Properties predicted by machine learning for real and hypothetical materials.

1. PtZn/InGaP2(001) metal-semiconductor junction: ML-DFT-r2SCAN interface energy 0.76 J/m²
2. TiGa3/InGaAs2(110) metal-semiconductor junction: ML-DFT-r2SCAN interface energy 0.99 J/m²